ML-r²SCAN gives the rhombohedral Ru2Mn3 (01-12) surface [R-3m] an average surface stress (f_xx + f_yy)/2 (positive in tension) of 1.5 N/m. ML-r²SCAN predicts that the monoclinic Sc4SiSe3 (100) surface [P2/c] has an average surface stress (f_xx + f_yy)/2 (positive in tension) of 1.3 N/m. ML-r²SCAN gives the (100) surface of LaNi [Pnma] an average surface stress (f_xx + f_yy)/2 (positive in tension) of 1.3 N/m. ML-r²SCAN predicts that the hexagonal pentatitanium trisilicide (10-11) surface has an average surface stress (f_xx + f_yy)/2 (positive in tension) of 1.9 N/m. ML-r2SCAN+rVV10 predicts that the monoclinic aluminium (100) surface [C2/m] has an average surface stress (f_xx + f_yy)/2 (positive in tension) of 1.5 N/m. ML-r2SCAN+rVV10 gives the (010) surface of Nb2Ag2SnBiS6 [Cm] an average surface stress (f_xx + f_yy)/2 (positive in tension) of 0.4 N/m. ML-r²SCAN gives the trigonal HfRu3P2 (10-12) surface [P-3m1] an average surface stress (f_xx + f_yy)/2 (positive in tension) of 3.1 N/m. ML-r²SCAN gives the orthorhombic perovskite calcium ruthenium trioxide (100) surface an average surface stress (f_xx + f_yy)/2 (positive in tension) of 0.4 N/m. ML-r²SCAN predicts that the orthorhombic Sr2Cl2Ga (010) surface [Fdd2] has an average surface stress (f_xx + f_yy)/2 (positive in tension) of 0.3 N/m. ML-r2SCAN+rVV10 gives the (001) surface of PtK3As2Te2 [Pbcn] an average surface stress (f_xx + f_yy)/2 (positive in tension) of 0.2 N/m. ML-r²SCAN predicts that the monoclinic KLaMgTeO6 (101) surface [Pc] has an average surface stress (f_xx + f_yy)/2 (positive in tension) of -0.4 N/m. ML-r²SCAN gives the (103) surface of Hf4AuZn [P4/mmm] an average surface stress (f_xx + f_yy)/2 (positive in tension) of 2.2 N/m.